NaTaO$_{3}$(120) (orthorhombic perovskite type) with a Cu(111) overlayer was studied in ML-r2SCAN+rVV10 (remark: this method failed a lab check), where its work of separation equals 0.65 J/m².
Within ML-r2SCAN+rVV10, RuB$_{2}$(210) (ruthenium diboride type) with a Pd(001) overlayer (remark: this method failed a lab check) is found to have a work of separation of 3.91 J/m².
Within ML-r2SCAN+rVV10, NiAl(110) on NbN(110) (rock salt structure) (remark: this method failed a lab check) is found to have a work of separation of 2.98 J/m².
Within ML-r2SCAN+rVV10, Si-terminated La$_{2}$SiO$_{5}$(010) (X1 oxyorthosilicate type) with a TiAl(101) overlayer (remark: this method failed a lab check) is found to have a work of separation of 1.25 J/m².
Within ML-r2SCAN+rVV10, Sr-terminated SrHfO$_{3}$(101) (orthorhombic perovskite type) with a Fe(110) overlayer (remark: this method failed a lab check) is found to have a work of separation of 1.35 J/m².
Within ML-r2SCAN+rVV10, Li$_{2}$SiO$_{3}$(100) (lithium metasilicate type) with a Cr(110) overlayer (remark: this method failed a lab check) is found to have a work of separation of 0.67 J/m².
Nb$_{2}$C(0001) (anti-CdI2 type) with an Ag(001) overlayer was studied in ML-r2SCAN+rVV10 (remark: this method failed a lab check), where its work of separation equals 3.17 J/m².
Within ML-r2SCAN+rVV10, B-terminated ScB$_{2}$(0001) (aluminium diboride type) with a Nb(110) overlayer (remark: this method failed a lab check) is found to have a work of separation of 6.56 J/m².
Pb(111) on Ta3N5(110) (pseudobrookite structure) was studied in ML-r2SCAN+rVV10 (remark: this method failed a lab check), where its work of separation equals 0.66 J/m².
BaWO$_{4}$(001) (scheelite type) with an Al(111) overlayer was studied in ML-r2SCAN+rVV10 (remark: this method failed a lab check), where its work of separation equals 0.57 J/m².
OsB$_{2}$(110) (ruthenium diboride type) with an Al$_{3}$Sc(111) overlayer was studied in ML-r2SCAN+rVV10 (remark: this method failed a lab check), where its work of separation equals 3.27 J/m².
CuAu(101) on BeO(11−20) (wurtzite structure) was studied in ML-r2SCAN+rVV10 (remark: this method failed a lab check), where its work of separation equals 0.59 J/m².